Estimated by a model fitted to DFT

formula	space group	case	method	binding energy for W_Hf(-3) + Zr_Hf(0) → W_Hf–Zr_Hf(-3) [eV]
HfO2	Pca21	W on Hf's site next to Zr on Hf's site	ML-estimated HSE06	0.14